Properties predicted by machine learning

When amorphous SiO2/HfO2 with an oxide layer of 75% Ra and 25% Hg is calculated with ML-r2SCAN meta-GGA (remark: a learned potential made the glass; this method failed a lab check; the HfO2 is largely crystalline), the threshold shift is -1.259 V. We ran ML-r2SCAN meta-GGA on amorphous SiO2/HfO2 with an oxide layer of 75% Ta and 25% Mg (remark: a learned potential made the glass; this method failed a lab check; the HfO2 is largely crystalline) and found that its threshold shift is -0.155 V. When a-SiO2/(Gd,Tb)Ox/a-HfO2 (Gd:Tb = 75:25 in the interlayer) is calculated with ML-r2SCAN meta-GGA (remark: a learned potential made the glass; this method failed a lab check; the HfO2 is largely crystalline), the threshold shift is -0.440 V. We ran ML-r2SCAN meta-GGA on a-SiO2/(C,Dy)Ox/a-HfO2 (C:Dy = 50:50 in the interlayer) (remark: a learned potential made the glass; this method failed a lab check; the HfO2 is largely crystalline) and found that its threshold shift is -0.403 V. We ran ML-r2SCAN meta-GGA on a-SiO2/(Pr,Sc)Ox/a-HfO2 (Pr:Sc = 75:25 in the interlayer) (remark: a learned potential made the glass; this method failed a lab check; the HfO2 is largely crystalline) and found that its threshold shift is -0.518 V. We ran ML-r2SCAN meta-GGA on amorphous SiO2/HfO2 with an oxide layer of 75% Eu and 25% Y (remark: a learned potential made the glass; this method failed a lab check; the HfO2 is largely crystalline) and found that its threshold shift is -0.404 V. We ran ML-r2SCAN meta-GGA on amorphous SiO2/HfO2 with an oxide layer of 75% Y and 25% W (remark: a learned potential made the glass; this method failed a lab check; the HfO2 is largely crystalline) and found that its threshold shift is -0.298 V. We ran ML-r2SCAN meta-GGA on a-SiO2/(Ac,Te)Ox/a-HfO2 (Ac:Te = 75:25 in the interlayer) (remark: a learned potential made the glass; this method failed a lab check; the HfO2 is largely crystalline) and found that its threshold shift is -0.653 V.